Estimated by a model fitted to DFT

Formula  Method  Remark  Work of separation [J/m²]
film of PrMg(110) [Pm-3m] on ScNi2(110) [Fd-3m]  estimated r2SCAN+rVV10  -  2.99
film of Zr3Te(101) [I-4] on cobalt aluminide (110) [Pm-3m]  estimated r2SCAN+rVV10  -  2.68
film of strontium carbonate (001) [Pnma] on selenium(10-10) [P3121]  estimated r2SCAN+rVV10  -  0.33
film of LaCuO3(11-20) [R-3c] on lead titanate (110) [Pm-3m]  estimated r2SCAN+rVV10  this method failed a lab check: work of separation  2.85
film of triiron silicide (110) [Fm-3m] on molybdenum dioxide (010) [P21/c]  estimated r2SCAN+rVV10  -  2.27
Cmce CoGe2(201) on P6/mmm YGa2(10-11)  estimated r2SCAN+rVV10  -  2.15
film of potassium lutetium sulfide (10-14) [R-3m] on lithium arsenide (10-10) [P63/mmc]  estimated r2SCAN+rVV10  -  0.56
film of yttrium tetraboride (100) [P4/mbm] on cadmium sulfide (111)A [F-43m]  estimated r2SCAN+rVV10  this method failed a lab check: work of separation  1.93
P63/mmc Zr2InN(0001) on P6222 NbGe2(0001)  estimated r2SCAN+rVV10  -  4.19
film of CaIn2P2(10-10) [P63/mmc] on cadmium sulfide (110) [F-43m]  estimated r2SCAN+rVV10  -  0.77
Fm-3m K2Pt(111) on I41/amd CaCrO4(110)  estimated r2SCAN+rVV10  -  0.48
film of molybdenum disilicide (001) [I4/mmm] on gadolinium niobate (110) [C2/c]  estimated r2SCAN+rVV10  this method failed a lab check: work of separation  1.03
Fd-3m MgCu2(110) on R3m InSe(0001)  estimated r2SCAN+rVV10  this method failed a lab check: work of separation  0.83
film of TaRu(101) [P4/mmm] on copper indium telluride (103) [I-42d]  estimated r2SCAN+rVV10  this method failed a lab check: work of separation  2.22
film of zirconium monogermanide (001) [Pnma] on nickel carbide (01-12) [R-3c]  estimated r2SCAN+rVV10  -  3.51
film of tantalum(100) [Im-3m] on trititanium aluminide (10-10) [P63/mmc]  estimated r2SCAN+rVV10  -  4.01
P4/mbm Ta3B2(100) on P21/m ZrSe3(001)  estimated r2SCAN+rVV10  this method failed a lab check: work of separation  2.16
film of hafnium nitride (100) [Fm-3m] on gallium selenide (0001) [P63/mmc]  estimated r2SCAN+rVV10  this method failed a lab check: work of separation  1.01
film of LaPd3(111) [Pm-3m] on thorium monophosphide (100) [Fm-3m]  estimated r2SCAN+rVV10  -  1.82
film of YNi2(110) [Fd-3m] on rubidium iodate (11-20) [R3m]  estimated r2SCAN+rVV10  this method failed a lab check: work of separation  4.35
film of nickel monosilicide (001) [Pnma] on niobium carbide (100) [Fm-3m]  estimated r2SCAN+rVV10  -  2.33
film of titanium monoselenide (10-10) [P63/mmc] on calcium bromide (100) [Pnnm]  estimated r2SCAN+rVV10  this method failed a lab check: work of separation  0.31
film of titanium trialuminide (001) [I4/mmm] on nickel monosilicide (001) [Pnma]  estimated r2SCAN+rVV10  -  3.39
film of BaAg2(011) [Imma] on strontium indate (100) [Pnma]  estimated r2SCAN+rVV10  this method failed a lab check: work of separation  2.12